At the ML-r²SCAN+rVV10 shifted to the HSE06 gap level, S26H16F8P2 (No. 2) shows a double refraction at long wavelengths of 0.261.